Task: estimate the ML-r2SCAN meta-GGA result for Ta₂Si on BeTe(110).
Answer: interface energy 1.6 J/m^2

Q: What does ML-r2SCAN meta-GGA give for DyNbO4 (space group I41/a)?
A: The hole mass is 2.6 m0.

Task: estimate the ML-HSE06 hybrid DFT result for Mg on Ga's site in CdGa4Sb4Se (space group R3m) (remark: further charges may be stable).
Answer: acceptor level (−1/0) above Ev 0.0 eV

Q: What does ML-HSE06 hybrid DFT give for Li₁₄O₄₅Pd₇Te₈ (space group R3)?
A: The ε_inf is 4.5.